| Compound | Symmetry | Theory | Remark | r2SCAN gap without SOC [eV] |
|---|---|---|---|---|
| Al5Sb3Te3 | Pmm2, #25 | ML-r2SCAN meta-GGA | - | 1.1 |
| La2Li2Na2Rb4Te7 | Ibam, #72 | ML-r2SCAN meta-GGA | - | 2.1 |
| Hg2Be2S5 | Pmn21, #31 | ML-r2SCAN meta-GGA | - | 1.3 |
| CsTiS5As | Pna21, #33 | ML-r2SCAN meta-GGA | - | 1.3 |
| Ba3Tm2H2O5 | Imm2 | ML-r2SCAN meta-GGA | 4f levels left out | 3.8 |
| C6H2K2I2O4 | Pnma, #62 | ML-r2SCAN meta-GGA | - | 2.8 |
| Ba4Al2Te2Se5 | C2/c | ML-r2SCAN meta-GGA | - | 2.6 |
| Li7NiS4 | P42/nmc | ML-r2SCAN meta-GGA | - | 0.5 |
| BiCdCsBr6 | P312, #149 | ML-r2SCAN meta-GGA | - | 3.8 |
| TaRb2K2CsTe4At2 | I-42m, #121 | ML-r2SCAN meta-GGA | - | 1.8 |
| C3H5TlO4 | P21/c, #14 | ML-r2SCAN meta-GGA | - | 4.2 |
| La8Te3SO24 | C2/c, #15 | ML-r2SCAN meta-GGA | - | 3.6 |